Machine-learned estimates follow: all values approximate what the named method would give, and none is a calculation or measurement. Some random noise has been added.

Method: ML-predicted HSE06; property: binding energy of the added interstitial; structure: interstitial Cu trapped by a vacancy with four Al on neighbouring lattice sites in Ge (Fd-3m) (remark: all defects neutral); value: about 1.8 eV.
At the ML-predicted HSE06 level, the trap binding energy (last interstitial only, all species neutral, positive if trapped) for germanium containing the Mo_i defect attached to a complex of one vacancy and one P on adjoining lattice sites is 3.6 eV.
The ML-predicted HSE06 data give the neutral-pair binding energy (positive when the pair is more stable than its separate neutral parts) for a single H interstitial with substitutional Sb on the Si site as its nearest neighbour in SiGe, ordered as zinc blende (the real alloy is random) as about 0.3 eV.
Based on ML-predicted HSE06, the incremental binding energy (separate cluster and interstitial minus the combined complex, all neutral) for silicon containing an interstitial Hf atom attached to the dopant-decorated vacancy Bi4V is estimated at 0.41 eV.
For a system consisting of the nearest-neighbour pair of Nb substituting for Ge and a single W interstitial in germanium, the ML-predicted HSE06 neutral-pair binding energy (positive when the pair is more stable than its separate neutral parts) is 1.7 eV.
